crystal; symmetry; functional; estimated absorption onset energy minus bandgap [eV]
RbK2TaTe4; I-42m; ML-r2SCAN+rVV10 shifted to the HSE06 gap; 0.032
Rb2LiNbOCl5; I4mm, no. 107; ML-r2SCAN shifted to the HSE06 gap; 0.521